This document contains no calculations or measurements, only machine-learned estimates of what each named method would give. Some random noise has been added.

Estimated neutral binding energy (referenced to the two isolated neutral defects, positive if pairing is favoured) for the 1NN complex of one Zr atom in place of a host Si atom with substitutional Zr on the Si site in SiGe (estimated HSE06): 0.40 eV.
The short answer is that the estimated r2SCAN dopant segregation energy for the ScNi2Ga (relaxed from COD 1523490)/Si(111) heterointerface hosting substitutional Se (remark: an idealized interface) is about -2.64 eV.
Estimated HSE06 predicts the binding energy (energy released when two neutral defects form a neutral pair) for rhombohedral LaAlO3 with one C atom in an interstitial position sitting right next to interstitial Cr to be about 4.8 eV.
Entry for the amorphous HfO2/Si(001) heterointerface hosting interstitial H (remark: an idealized interface; a learned potential made the glass): estimated r2SCAN solute segregation energy (energy with the dopant at its preferred interface site less that with it in the semiconductor) = -1.93 eV.
The relaxed work of separation that estimated r2SCAN assigns to Pb(001) deposited over 1.31 ML of H on MnP-type NiSi(011) (remark: not checked against measurements) is 0.19 J/m².
In the estimated HSE06 description of the 1NN complex of Pd substituting for Ce with a single Ru atom replacing Ce in CeO2 (Fm-3m), the binding energy (energy released when two neutral defects form a neutral pair) is -0.26 eV.
The segregation energy per dopant atom obtained with estimated r2SCAN for interstitial Cr at the Si(001) face beneath a layer of LaC2 (remark: an idealized interface) is -1.7 eV.
Here the defect-defect binding energy for the 1NN complex of a single Ge atom replacing Be with interstitial W in wurtzite BeO (remark: all defects neutral) is given by estimated HSE06 as -0.34 eV.
The neutral binding energy (referenced to the two isolated neutral defects, positive if pairing is favoured) that estimated HSE06 assigns to a defect pair in Sc2O3 (Ia-3) with the F interstitial next to one S atom in an interstitial position is about 1.3 eV.
The value we adopt for the estimated HSE06 complex binding energy (sum of the two neutral formation energies minus that of the neutral pair) of the nearest-neighbour pair of the P-on-Ge substitution and substitutional Cr on the Si site in SiGe, ordered as zinc blende (the real alloy is random) is 2.3 eV.
The short answer is that the estimated r2SCAN impurity-modified work of separation for the Tl(0001)/MgB2(10-11) (aluminium diboride structure) boundary decorated with 4.9 atoms of Mn per square nanometre (remark: not checked against measurements) is about 1.8 J/m2.
With the estimated HSE06 functional, the defect binding energy (pair and separate parts all uncharged, positive means bound) for Cl at a site normally held by O directly beside the Co_i defect in rutile SnO2 works out to -0.7 eV.
The short answer is that the estimated r2SCAN work of separation (relaxed, with the impurity staying on whichever surface gives the lower energy) for the Cr(110)/anti-CdI2-type Ta2C(01-12) boundary decorated with 5.9e14 atoms/cm² of B (remark: not checked against measurements) is about 5.3 J/m2.
Estimated pair dissociation energy (energy needed to split the neutral pair into isolated neutral defects) for a pair of adjacent defects in rhombohedral LaAlO3 comprising Mg at a site normally held by Al and Nb at a site normally held by La (estimated HSE06): about 4.5 eV.
Question: For the Ir(111)-on-TiN(110) (rock salt structure) interface carrying 7.9e14 atoms/cm² of H (remark: this method has passed no lab check, and failed one on pairs that react), what is the impurity-modified work of separation in estimated r2SCAN+rVV10? Answer: 2.67 J/m².
